Within ML-r²SCAN, the a-SiO2–crystalline Au3TiN4 interface (remark: a learned potential made the glass; this method failed a lab check) is found to have an effective work function (EWF) of 4.34 eV.